Surrogate-model predictions

crystal; symmetry; case; functional; remark; result
β-Ga2O3; -; nearest-neighbor pair of substitutional W on the Ga sublattice and a Li_Ga substitution; ML-HSE06; shallow levels aren't counted; +1/0 ionization level above the VBM 2.67 eV
InGaZnO4; P2/m; nearest-neighbour configuration of an interstitial F atom and the Fe_Zn substitutional defect, an ordered alloy; estimated HSE06; shallow levels aren't counted; transition level above valence band (0/-1) 2.52 eV
β-Si3N4; P63/m; vacancy of N next to interstitial K; surrogate HSE06; -; energy released by the reaction v_N(-1) + K_i(+1) → v_N–K_i(0) 2.1 eV
Cu2O; Pn-3m; hafnium migration by the interstitial mechanism, cuprite, charge +4; surrogate HSE06; -; long-range migration barrier 1.03 eV
Y2O3; Ia-3; Au on interstitial sites in the +3 charge state, bixbyite; surrogate HSE06; -; migration barrier 1.51 eV
4H-SiC; -; F_C-Sc_C complex; ML-predicted HSE06; -; energy released by the reaction F_C(+1) + Sc_C(-1) → F_C–Sc_C(0) 1.98 eV
bixbyite Sc2O3; -; F_O substitutional defect immediately neighbouring one Mn atom in an interstitial position; surrogate HSE06; -; binding energy of the pair in charge state +5 -1.03 eV
bixbyite In2O3; Ia-3; nearest-neighbor pair of S on the O site and a F atom occupying an O site; estimated HSE06; -; association energy for F_O(+1) + S_O(0) → F_O–S_O(+1) 0.17 eV
HfZrO4; Pc; single C interstitial directly beside Li occupying one Zr site, an ordered alloy; ML-predicted HSE06; shallow levels aren't counted; E(-2/-3) − E_VBM 3.99 eV
α-Al2O3; -; Mo at an Al site paired with an Y_Al substitution; surrogate HSE06; shallow levels aren't counted; depth of the 0/-1 level below the CBM 2.01 eV
anatase TiO2; I41/amd; 1NN complex of Ge occupying one Ti site with the Ni interstitial; ML-estimated HSE06; -; pair binding energy for a Fermi level at the conduction band's bottom 0.22 eV
InP; -; interstitial Pt carrying total charge 0, zinc-blende; estimated r2SCAN; -; migration barrier 0.75 eV
quartz-type germanium(IV) oxide; -; vacancy on the germanium sublattice neighboring interstitial vanadium; ML-HSE; -; E_b (V_Ge[0] + vanadium_i[+2] → (V_Ge-vanadium_i)[+2], positive if bound) 2.58 eV
ZnTe; F-43m; Mg migration by the vacancy mechanism, zinc-blende, on Zn's site, paired with a vacancy of Zn, charge -2; ML-predicted r2SCAN; -; energy barrier for diffusion (excluding formation) 1.29 eV
silicon; -; nearest-neighbour configuration of a single Pd atom replacing Si and the Cl interstitial; ML-predicted HSE06; shallow levels aren't counted; transition level above valence band (+1/0) 0.58 eV
CaF2; Fm-3m; nearest-neighbour configuration of the Ni_i defect and substitutional S on the F site; ML-HSE06; -; binding energy in the neutral charge state 2.19 eV